# ML estimates for materials that may not exist (not simulated directly)

NiGa2SnO6 (R3)
functional: ML-HSE
predicted energy gap: 3.58 eV

ScHf₂Ir₂PdSnBiP (No. 8)
functional: ML-HSE
predicted energy gap: 0.10 eV

Fe₈BiS₈ (No. 69)
functional: ML-HSE
predicted energy gap: 0.26 eV

Rh2RuVO6 (C2/c)
functional: ML-HSE
predicted energy gap: 1.23 eV

Pr₃YGa₅SiHO₁₆ (No. 15)
functional: ML-HSE
remark: 4f levels left out
predicted energy gap: 5.41 eV

K5Ra8CaCu2F29 (P21/c)
functional: ML-HSE
predicted energy gap: 2.96 eV

Sr₂LaGaO₅ (No. 14)
functional: ML-HSE
predicted energy gap: 5.19 eV

Hf8Pb3Si5O32 (P-4)
functional: ML-HSE
predicted energy gap: 3.23 eV

In₂NO₂F₇ (No. 199)
functional: ML-HSE
predicted energy gap: 5.52 eV

Au₄Br₃F (No. 35)
functional: ML-HSE
predicted energy gap: 2.10 eV

Mg₂CaSe₃ (No. 36)
functional: ML-HSEsol
predicted energy gap: 3.79 eV

Zn₅BaO₆ (No. 164)
functional: ML-HSE
predicted energy gap: 2.44 eV

W₁₈MoS₃₅ (No. 156)
functional: ML-HSE
predicted energy gap: 1.32 eV

NaBaBO₃ (No. 2)
functional: ML-HSE
predicted energy gap: 5.39 eV

NaBaSb (P-62m)
functional: ML-G0W0 with spin-orbit coupling
predicted energy gap: 1.46 eV

Pb4TeSe3 (P4/n)
functional: ML-HSE
predicted energy gap: 0.92 eV

Sr₃Ga₃Ge₂TaO₁₄ (No. 150)
functional: ML-HSE
predicted energy gap: 5.38 eV

CaLaO(OH)Se (No. 166)
functional: ML-G0W0 with spin-orbit coupling
predicted energy gap: 4.07 eV

CsSi₁₅Sn₂I (No. 225)
functional: ML-HSE
predicted energy gap: 0.71 eV

MgVSe₇ (No. 2)
functional: ML-HSE
predicted energy gap: 1.39 eV

Tl₄BiSbI₈Br₄ (No. 33)
functional: ML-HSE
predicted energy gap: 2.20 eV

ordered Rb₀.₅Li₀.₅NbO₃ (No. 225)
functional: ML-HSE
predicted energy gap: 3.21 eV

PbInCrCl6 (P312)
functional: ML-HSE
predicted energy gap: 2.26 eV

CaTa₂Se₅ (No. 63)
functional: ML-HSE
predicted energy gap: 0.00 eV

ordered RuSe₀.₂₅S₁.₇₅ (No. 6)
functional: ML-HSE
predicted energy gap: 1.45 eV

BaMoF₆ (No. 148)
functional: ML-HSE
predicted energy gap: 2.16 eV

NaVSn2O7 (P1)
functional: ML-DD-RSH-CAM with spin-orbit coupling
predicted energy gap: 5.17 eV

ordered ScSb₀.₅As₀.₅ (No. 115)
functional: ML-GW (G₀W₀@r2SCAN)
predicted energy gap: 0.55 eV

ZrTaBi (No. 139)
functional: ML-HSE06 with spin-orbit coupling
predicted energy gap: 0.00 eV

C₃₂H₂₆FeF₆N₄O₆ (No. 2)
functional: ML-HSE
predicted energy gap: 2.85 eV

Ca₅Al₂Sb₃As₃ (No. 55)
functional: ML-HSE
predicted energy gap: 0.72 eV

La2TeO6 (Pnnm)
functional: ML-HSE
predicted energy gap: 5.05 eV